Surrogate-model predictions

1. theta-Al2O3 (space group C2/m), Ni on Al's site next to Si on Al's site: ML-predicted HSE06 binding energy E<sub>b</sub> (neutral pair from neutral constituents, positive if bound) 5.1 eV
2. HfZrO4 (space group Pc), Na on Hf's site next to S on O's site, an ordered alloy: ML-estimated HSE06 binding energy E<sub>b</sub> (Na<sub>Hf</sub>′ + S<sub>O</sub><sup>••••</sup> -> (Na<sub>Hf</sub>-S<sub>O</sub>)<sup>•••</sup>, positive if bound) 4.04 eV
3. Sc2O3 (space group Ia-3), S migration by the interstitial mechanism, bixbyite, charge 0: ML-estimated HSE06 migration barrier 1.47 eV
4. MoS<sub>2</sub> (space group P6<sub>3</sub>/mmc, #194), O interstitial migration, bulk 2H, q = -2: ML-estimated HSE06 migration barrier 1.6 eV
5. Ni, migration of the O<sub>Ni</sub>–V<sub>Ni</sub> pair: surrogate r2SCAN migration barrier 1 eV
6. rutile TiO<sub>2</sub> (space group P4<sub>2</sub>/mnm, #136), K incorporated on the Ti sublattice complexed with F incorporated on the O sublattice: ML-estimated HSE06 binding energy E<sub>b</sub> (F<sub>O</sub><sup>•</sup> + K<sub>Ti</sub><sup>×</sup> -> (F<sub>O</sub>-K<sub>Ti</sub>)<sup>•</sup>, positive if bound) 0.53 eV
7. α-quartz GeO<sub>2</sub> (space group P3<sub>1</sub>21, #152), interstitial vanadium complexed with Ca incorporated on the Ge sublattice: ML-predicted HSE06 binding energy E<sub>b</sub> (Ca<sub>Ge</sub><sup>×</sup> + vanadium<sub>i</sub><sup>••</sup> -> (Ca<sub>Ge</sub>-vanadium<sub>i</sub>)<sup>••</sup>, positive if bound) 1.51 eV
8. TiC (space group Fm-3m, #225), migration of the Ni<sub>Ti</sub>–V<sub>Ti</sub> pair, rock-salt: ML-predicted r2SCAN migration barrier 3.83 eV
9. wurtzite AlN (space group P63mc), Ba on Al's site next to a vacancy of Al: ML-predicted HSE06 binding energy E<sub>b</sub> (Ba<sub>Al</sub><sup>•</sup> + V<sub>Al</sub><sup>•</sup> -> (Ba<sub>Al</sub>-V<sub>Al</sub>)<sup>••</sup>, positive if bound) 2.62 eV
10. MgO, interstitial Li complexed with Al incorporated on the Mg sublattice: estimated HSE06 binding energy E<sub>b</sub> (Al<sub>Mg</sub><sup>•</sup> + Li<sub>i</sub><sup>•</sup> + 2 e⁻ -> (Al<sub>Mg</sub>-Li<sub>i</sub>)<sup>×</sup>, positive if bound) 0.05 eV
11. GaN, native Ga interstitial complexed with Mo incorporated on the Ga sublattice: estimated HSE06 (remark: shallow levels aren't counted) (2+/3+) thermodynamic transition level above the valence band edge 1.79 eV
12. ZrO<sub>2</sub> (space group P4<sub>2</sub>/nmc, #137), Zn interstitial migration, tetragonal, q = +2: ML-r2SCAN migration barrier 1.74 eV
13. C (space group Fd-3m, #227), Fe interstitial migration, diamond-cubic, q = +2: ML-estimated r2SCAN migration barrier 2.09 eV
14. Ga<sub>2</sub>O<sub>3</sub> (space group C2/m, #12), Bi interstitial migration, β-phase, q = +3: estimated r2SCAN migration barrier 1.31 eV
15. Si, interstitial Li complexed with interstitial F: ML-estimated HSE06 (remark: shallow levels aren't counted) (0/2+) thermodynamic transition level above the valence band edge 0.29 eV
16. β-Si3N4 (space group P63/m), B on Si's site next to Zr on Si's site: surrogate HSE06 binding energy E<sub>b</sub> (B<sub>Si</sub>′ + Zr<sub>Si</sub>′′ -> (B<sub>Si</sub>-Zr<sub>Si</sub>)′′′, positive if bound) -0.56 eV